# Values estimated by a neural network for real and hypothetical materials

* Hf2ScTiC3 (space group Pmmm): ML-DFT-r2SCAN room-temperature resistivity 29.8 micro-ohm cm